* amorphous Si74La26 oxynitride with 82% N: ML-r2SCAN+rVV10 (remark: a learned potential made the glass) density ρ 4.2 g/cc
* amorphous HfO₂-Al₂O₃-ZrO₂-TiO₂ (13.6 mol% ZrO₂, 13 mol% Al₂O₃ and 10.2 mol% TiO₂, balance HfO₂): ML-r2SCAN+rVV10 (remark: a learned potential made the glass) density ρ 7.4 g/cc
* amorphous Al₂O₃/Ta₂O₅-doped ZrO₂ (13.5 mol% Al₂O₃ and 3.5 mol% Ta₂O₅): ML-r2SCAN+rVV10 (remark: a learned potential made the glass) density ρ 5.3 g/cc
* amorphous Sb₅₃S₄₇: ML-r2SCAN+rVV10 (remark: a learned potential made the glass) density ρ 4.6 g/cc
* amorphous SrO-SiO₂ (32 mol% SiO₂, balance SrO): ML-r2SCAN+rVV10 (remark: a learned potential made the glass) density ρ 4.0 g/cc
* amorphous Zn₃₆As₃₃S₃₁: ML-r2SCAN+rVV10 (remark: a learned potential made the glass) density ρ 4.2 g/cc
* amorphous Si91C9 oxide: ML-r2SCAN+rVV10 (remark: a learned potential made the glass) density ρ 2.2 g/cc
* amorphous As₆₁Sb₂₃Te₁₆: ML-r2SCAN+rVV10 (remark: a learned potential made the glass) density ρ 5.5 g/cc
* amorphous Se₅₀Ga₂₇Ge₁₇Sb₆: ML-r2SCAN+rVV10 (remark: a learned potential made the glass) density ρ 4.9 g/cc
* amorphous Al50Si25La21Ca4 oxynitride with 17% N: ML-r2SCAN+rVV10 (remark: a learned potential made the glass) density ρ 3.9 g/cc
* amorphous Ta₂O₅-Al₂O₃-Nb₂O₅ (18 mol% Al₂O₃ and 7 mol% Nb₂O₅, balance Ta₂O₅): ML-r2SCAN+rVV10 (remark: a learned potential made the glass) density ρ 6.7 g/cc
* amorphous SiO₂-ZnO-Al₂O₃-Ga₂O₃ (26.5 mol% ZnO, 7.2 mol% Al₂O₃ and 3.3 mol% Ga₂O₃, balance SiO₂): ML-r2SCAN+rVV10 (remark: a learned potential made the glass) density ρ 3.0 g/cc
* amorphous Ni63Hf30Ti7 oxide: ML-r2SCAN+rVV10 (remark: a learned potential made the glass) density ρ 7.3 g/cc
* amorphous In₂O₃/Y₂O₃/WO₃-doped GeO₂ (7.4 mol% In₂O₃, 6.9 mol% Y₂O₃ and 4.6 mol% WO₃): ML-r2SCAN+rVV10 (remark: a learned potential made the glass) density ρ 4.7 g/cc
* amorphous B82Hf18: ML-r²SCAN (remark: a learned potential made the glass) density ρ 8.2 g/cc
* amorphous Si84Ti12Mg4 oxide: ML-r2SCAN+rVV10 (remark: a learned potential made the glass) density ρ 2.3 g/cc
* Ti₅₅P₃₀Fe₁₅ glass: ML-r²SCAN (remark: a learned potential made the glass) density ρ 5.0 g/cc
* amorphous In68Ga27Ag5 oxide: ML-r2SCAN+rVV10 (remark: a learned potential made the glass) density ρ 6.5 g/cc
* amorphous SiO₂/Ga₂O₃-doped TiO₂ (16.1 mol% SiO₂ and 7.5 mol% Ga₂O₃): ML-r2SCAN+rVV10 (remark: a learned potential made the glass) density ρ 3.8 g/cc
* amorphous Ca₄₆Sb₂₂S₁₇Te₁₅: ML-r2SCAN+rVV10 (remark: a learned potential made the glass) density ρ 4.0 g/cc
* amorphous S₈₄Te₁₂Ga₄: ML-r2SCAN+rVV10 (remark: a learned potential made the glass) density ρ 2.7 g/cc
* amorphous Hf₀.₆₂Si₀.₁₉Mg₀.₁₃Al₀.₀₆OxNy (N/(N+O) = 0.22): ML-r2SCAN+rVV10 (remark: a learned potential made the glass) density ρ 7.5 g/cc
* Cu₃₅Zr₂₅Y₂₁Co₁₉ glass: ML-r²SCAN (remark: a learned potential made the glass) density ρ 6.8 g/cc
* amorphous SiO₂-PbO (30 mol% PbO, balance SiO₂): ML-r2SCAN+rVV10 (remark: a learned potential made the glass) density ρ 4.3 g/cc